Ba$_6$Sr$_4$Sc$_3$Mo$_7$O$_{29}$ (space group No. 225); ML-r2SCAN (remark: without LO-TO splitting); maximum zone-center phonon frequency (no LO-TO splitting): 796 cm^-1
AgPSe4 (space group P-1); ML-rev-vdW-DF2; ΔH$_f$: -0.02 eV per atom
Mg in Mo at 600 K; ML-r2SCAN; free energy of grain boundary segregation: -0.52 eV
Sr2CuIn3 (space group P3m1); ML-r2SCAN+rVV10; ΔH$_f$: -0.43 eV per atom
amorphous Sn74Ti26 oxide; ML-r2SCAN (remark: a learned potential made the glass); energy of formation per atom: -2.14 eV per atom
1L-GeSe supported on Td-WTe$_2$; ML-r2SCAN+rVV10 with HSE06 band edges (remark: this method failed a lab check); φ$_{Bn}$: 1.45 eV
ZnGa$_2$Se$_2$S$_2$ (space group No. 1); ML-r2SCAN (remark: without LO-TO splitting); maximum zone-center phonon frequency (no LO-TO splitting): 343 cm^-1
Re2P on Si(110); ML-r2SCAN with HSE06 band edges (remark: this method failed a lab check); φ$_{Bn}$: 0.50 eV
(11$\bar{2}$6) Co$_2$ZnC surface (space group No. 160); ML-r2SCAN; work function: 4.54 eV
Mn$_4$Co$_4$Rh$_4$PdSb$_3$ (space group No. 44); ML-r2SCAN; shear modulus of elasticity: 74 GPa
(114) SnCe$_3$O$_8$ surface (space group No. 71); an ML model of the study of adsorption in HSE06+D4 (starting from r2SCAN's structures); E$_{ads}$ of CO (HSE06+D4): -0.51 eV
Al$_4$(P$_2$S$_6$)$_3$ (space group No. 5), fluorine on the sulfur site, growth conditions giving the lowest defect formation energy; ML-r2SCAN+rVV10 with HSE06 band edges (remark: further charges may be stable); formation energy (E$_F$ = E$_g$/2): 1.36 eV
BaLuYSi$_2$Te (space group No. 65); ML-r2SCAN+rVV10; estimated band-gap energy: 0.00 eV
Ca4SbTe5 (space group I4/m); ML-r2SCAN+rVV10; estimated band-gap energy: 0.00 eV
KNbO$_3$/LaGa$_{0.75}$Sc$_{0.25}$O$_3$ heterojunction, coherently strained to (001)-oriented PbTi$_{0.75}$Sn$_{0.25}$O$_3$; an ML model of a dielectric-dependent hybrid+SOC (remark: this method failed a lab check); band offset CBM(second layer) − CBM(first layer): 3.44 eV
Sr5Ta4O15 (space group P-3m1), (01-12) surface; ML-LDA; VBM depth below vacuum: 5.97 eV
amorphous Al0.7Ta0.3O1.54N0.17 on 4H-SiC; ML-r2SCAN with hybrid band edges (remark: a learned potential made the glass; this method failed a lab check); CBO (insulator minus the semiconductor): 0.55 eV
Na$_2$PtZnGa$_4$Ge$_2$ (space group No. 139); ML-r2SCAN, quasi-harmonic to first order; r²SCAN orientation-averaged coefficient of linear thermal expansion at room temperature: 20.8 ppm/K
Mn2CrIrC (space group P-1); ML-r2SCAN, quasi-harmonic to first order; r²SCAN orientation-averaged coefficient of linear thermal expansion at room temperature: 9.0 ppm/K
AgGaSi$_2$P$_4$ (space group No. 82), arsenic on the phosphorus site, growth conditions giving the lowest defect formation energy; ML-r2SCAN with HSE06 band edges (remark: further charges may be stable); formation energy (E$_F$ = E$_g$/2): 0.07 eV
La6AsO12 (space group R-3), (10-14) surface; ML-r2SCAN; surface energy: 0.67 J/m2
Ba$_2$SrPd$_2$ (space group No. 71); ML-r2SCAN; B$_0$: 27.5 GPa
Au/CdSe(10$\bar{1}$0); ML-r2SCAN; interfacial energy σ: 0.69 J/m2
BiO(NO3) (space group Cmme); ML-r2SCAN; electron effective mass m*: 1.37 m_e
(20$\bar{2}$5) CaMg$_6$Ga$_2$ surface (space group No. 166); ML-r2SCAN; work function: 3.53 eV
(10$\bar{1}$1) Hf$_3$Co$_2$Cu$_3$ surface (space group No. 189); ML-r2SCAN; surface energy: 2.05 J/m2
Mn$_3$Te(SeS$_3$)$_8$ (space group No. 2); ML-HSE06; estimated band-gap energy: 0.24 eV
CaSnI$_4$ (space group No. 20); ML-r2SCAN+rVV10; ΔH$_f$: -1.17 eV per atom
Mg4Te3S (space group Pmn21), Ni on Mg's site; ML-r2SCAN+rVV10 with HSE06 band edges (remark: further charges may be stable); (0/+1) donor level above the valence band: 0.39 eV
Zr3Ba on amorphous ZrO2 with 4.5 O/nm² between them; ML-r2SCAN (remark: a learned potential made the glass); work of adhesion W$_{ad}$ for rigid separation: 3.31 J/m2
Gd6O7 (space group P1), (001) surface; ML-r2SCAN+U+rVV10; surface energy: 1.10 J/m2
CuAu(101)–cubic perovskite-type SrVO$_3$(110) interface; ML-r2SCAN+rVV10 (remark: this method failed a lab check); interfacial cleavage energy: 0.89 J/m2